Machine-learning estimates, not calculations

{"formula": "Nb5Se4(110)/IrGe(101) stack", "xc": "ML-estimated r²SCAN+rVV10", "work of separation W_sep [J/m²]": 1.65}
{"formula": "InTe(110)/HfMo2(110) stack", "xc": "ML-estimated r²SCAN+rVV10", "work of separation W_sep [J/m²]": 2.76}
{"formula": "BaO(100)/HfS3(001) stack", "xc": "ML-estimated r²SCAN+rVV10", "work of separation W_sep [J/m²]": 0.39}
{"formula": "Fm-3m KBr(100) on P3121 Te(10-10)", "xc": "ML-estimated r²SCAN+rVV10", "work of separation W_sep [J/m²]": 0.21}
{"formula": "P-3m1 Ta2C(01-11) on I-42d CuInTe2(103)", "xc": "ML-estimated r²SCAN+rVV10", "remark": "this method failed a lab check: work of separation", "work of separation W_sep [J/m²]": 2.07}
{"formula": "YB2(10-11)/MgAg(100) stack", "xc": "ML-estimated r²SCAN+rVV10", "work of separation W_sep [J/m²]": 2.14}
{"formula": "TaTe4(100)/CaBr2(010) stack", "xc": "ML-estimated r²SCAN+rVV10", "remark": "this method failed a lab check: work of separation", "work of separation W_sep [J/m²]": 0.18}
{"formula": "Ni2B(211)/Ho(0001) stack", "xc": "ML-estimated r²SCAN+rVV10", "work of separation W_sep [J/m²]": 4.07}